# ML estimates for materials that may not exist (not calculations)

Compound	Symmetry	Method	Estimated smallest direct band-gap energy Eg,dir [eV]
Cs2LiNp3O12	R-3m	ML-r2SCAN	1.09